Surrogate-model predictions (not calculations)

ordered TeRhI0.125Br0.875 (space group C2/m, #12) was studied in ML-r²SCAN+rVV10 shifted to the HSE06 gap, where its optical absorption edge at 1 μm⁻¹ (direct transitions only) equals 1.36 eV.

Within ML-r²SCAN+U, Li2Cu3F8 (space group P4_332, #212) is found to have a magnetic polarization J of 0.170 T.

Ca8Au9O9 (space group C2, #5) was studied in ML-r2SCAN, where its Im ε_inter at ħω = 2 eV equals 2.95.

Within ML-r2SCAN, CaPt2B2C (space group I4/mmm) is found to have a Re(ε) at 633 nm of 5.9.

Within ML-r²SCAN+rVV10, CeHIBr (space group P-3m1) is found to have a magnetic moment per atom of 0.005 μB per atom.

Within ML-r2SCAN, CdLa2SnO6 (space group R3) is found to have a maximum squared thickness-shear coupling factor of 6.9 %.

Within ML-r²SCAN+rVV10 and r²SCAN, ordered Ca0.5Sr0.5KP (space group P-3m1, #164) is found to have a hole polaron binding energy of 67 meV.

Within ML-r²SCAN with HSE06 band edges, a Li interstitial in Li8N2S (space group Iba2, #45) (in the growth that favours it most) (remark: further charges may be stable) is found to have a formation energy at the VBM for charge state +1 of -0.96 eV.

Within ML-r²SCAN+rVV10, Sc4Sb2TeRu (space group R3m, #160) is found to have a minimum Drude plasma frequency over polarization directions of 1.58 eV.

Within ML-r2SCAN, Mn2Al2GaGe3 (space group Cm, #8) is found to have an Im ε_inter at ħω = 1.25 eV of 31.1.

BaZnCd2S4 (space group Imma, #74) was studied in ML-r²SCAN and r²SCAN+rVV10, where its linear birefringence equals 0.083.

V3Ge(100) (Pm-3n)/TeO3(01-12) (R-3c), lattice match 4 was studied in ML-r²SCAN+rVV10, where its shortest interfacial contact distance equals 1.78 Å.

LaMg4Ru5 (space group P4/mmm, #123) was studied in ML-r2SCAN, where its minimum Drude plasma frequency over polarization directions equals 2.97 eV.

Within ML-r2SCAN, ordered Ba0.5Sr0.5Ga3CuNi9Bi (space group P4mm, #99) is found to have a reflectance at 450 nm of 48.9 %.

melt-quenched amorphous SiPON (21.1 at.% Si, 15.3 at.% P, 30.6 at.% O and 33.1 at.% N) was studied in ML-r²SCAN+rVV10 (remark: a learned potential made the glass), where its mean bond length ⟨d⟩ equals 1.687 Å.

Within ML-r2SCAN, the (10-1) surface of MgSc4Al6O16 (space group P2/c) is found to have a predicted E_gap at the surface of 4.00 eV.

LiGd2AgO2S2 (space group P-4m2, #115) was studied in ML-r2SCAN, where its density-of-states mass of conduction electrons equals 0.46 m₀.

Sc2Te9Pd8S3 (space group I-42m) was studied in ML-r2SCAN, where its total density of states (TDOS) at E_F equals 0.360 per eV per atom.

MgPtPdSn (space group F-43m) was studied in ML-r2SCAN, where its visible light transmission (VLT) through a 10 nm film equals 56.5 %.

Within ML-r²SCAN+rVV10, Li2CeP2(0001) (P-3m1)/SrMg2Sb2(0001) (P-3m1) is found to have a shortest interfacial contact distance of 2.59 Å.

tantalum oxytribromide (space group P-42_1m, #113) was studied in ML-r²SCAN+rVV10, where its zero-point energy (ZPE) equals 35.6 meV atom⁻¹.

Within ML-r2SCAN, V6CrSi (space group Pm-3) is found to have an average interband contribution to Im(ε) in the 800–2500 nm range of 71.9.

Within ML-r²SCAN with HSE06 band edges, C on the N site in Hf2N2S (space group Immm, #71) (in the growth that favours it most) (remark: further charges may be stable) is found to have a formation energy at the VBM for charge state +1 of 1.80 eV.

Within ML-r²SCAN+U, Ca2ZnRuO6 (space group I4/m, #87) is found to have a minimum Drude plasma frequency over polarization directions of 1.30 eV.